Predictions of a model fitted to DFT for materials that may not exist (not simulated directly)

Compound; Symmetry; Theory; Plasma energy [eV]
Ag3AlSr4; No. 109; ML-DFT (r2SCAN); 3.0